Learned estimates of DFT results for known or invented materials (not simulated directly):

At the ML-r²SCAN level, an amorphous SiO2/HfO2 stack with an oxide layer whose cations are 75% radium and 25% cerium (remark: a learned potential made the glass; this method failed a lab check; the HfO2 is largely crystalline) shows a threshold shift of -0.909 V.
At the ML-r²SCAN level, a-SiO2/BO_x/a-HfO2 (10.9×10¹⁴ B atoms/cm² in the interlayer) (remark: a learned potential made the glass; this method failed a lab check; the HfO2 is largely crystalline) shows a threshold shift of -0.140 V.
According to ML-r²SCAN, an amorphous SiO2/HfO2 stack with an oxide layer whose cations are 75% molybdenum and 25% gallium (remark: a learned potential made the glass; this method failed a lab check; the HfO2 is largely crystalline) has a threshold shift of -0.110 V.
According to ML-r²SCAN, amorphous SiO2/HfO2 with an oxide layer of 75% La and 25% Tl (remark: a learned potential made the glass; this method failed a lab check; the HfO2 is largely crystalline) has a threshold shift of -0.785 V.
According to ML-r²SCAN, an amorphous SiO2/HfO2 stack with an oxide layer whose cations are 50% silver and 50% strontium (remark: a learned potential made the glass; this method failed a lab check; the HfO2 is largely crystalline) has a threshold shift of -1.169 V.
According to ML-r²SCAN, amorphous SiO2/HfO2 with an oxide layer of 50% Pr and 50% Zr (remark: a learned potential made the glass; this method failed a lab check; the HfO2 is largely crystalline) has a threshold shift of -0.373 V.
At the ML-r²SCAN level, amorphous SiO2/HfO2 with an oxide layer of 75% Al and 25% Li (remark: a learned potential made the glass; this method failed a lab check; the HfO2 is largely crystalline) shows a threshold shift of -0.293 V.
At the ML-r²SCAN level, an amorphous SiO2/HfO2 stack with an oxide layer whose cations are 75% lanthanum and 25% actinium (remark: a learned potential made the glass; this method failed a lab check; the HfO2 is largely crystalline) shows a threshold shift of -0.637 V.